Estimated by a model fitted to DFT

| Formula | Method | Remark | Work of separation W_sep [J/m^2] |
|---|---|---|---|
| I-42m Cu2HgSiTe4(110) on Fm-3m Na2Se(110) | estimated r²SCAN+rVV10 | - | 0.74 |
| hexagonal LaZn5 (0001) covered by rhombohedral PdCoO2 (01-15) | estimated r²SCAN+rVV10 | - | 2.96 |
| orthorhombic bismuth indate (100) covered by trigonal discandium carbide (0001) | estimated r²SCAN+rVV10 | this method failed a lab check: work of separation | 4.41 |
| Fm-3m Ir(111) on Pmc21 ScAlN2(010) [wurtzite (10-10)] | estimated r²SCAN+rVV10 | this method failed a lab check: work of separation | 2.58 |
| P63/mmc Mg(0001) on Fd-3m HfW2(100) | estimated r²SCAN+rVV10 | - | 3.01 |
| hexagonal rhodium monotelluride (10-10) covered by orthorhombic SrSn (010) | estimated r²SCAN+rVV10 | - | 1 |
| rhombohedral Ti8C5 (01-12) covered by hexagonal AuSn (10-11) | estimated r²SCAN+rVV10 | - | 2.56 |
| cubic palladium (110) covered by orthorhombic iron monoboride (001) | estimated r²SCAN+rVV10 | - | 3.84 |
| Fm-3m NbN(100) on P6/mmm LaCu2(10-10) | estimated r²SCAN+rVV10 | - | 1.92 |
| tetragonal Ta2Ni (110) covered by hexagonal zirconium (10-11) | estimated r²SCAN+rVV10 | - | 4.45 |
| tetragonal Mo5Ge3 (110) covered by cubic TiRe (110) | estimated r²SCAN+rVV10 | - | 4.9 |
| cubic lithium bromide (100) covered by hexagonal lanthanum (0001) | estimated r²SCAN+rVV10 | this method failed a lab check: work of separation | 0.44 |
| cubic iron (110) covered by cubic ScPt (110) | estimated r²SCAN+rVV10 | - | 3.57 |
| rhombohedral strontium nitride bromide (0001) covered by hexagonal molybdenum diselenide (0001) | estimated r²SCAN+rVV10 | - | 0.18 |
| cerium (001) on a brookite-type titanium dioxide (001) substrate | estimated r²SCAN+rVV10 | this method failed a lab check: a work of adhesion's change between two substrates | 2.38 |
| hexagonal lithium peroxide (0001) covered by orthorhombic Pd7Se4 (110) | estimated r²SCAN+rVV10 | this method failed a lab check: work of separation | 1.08 |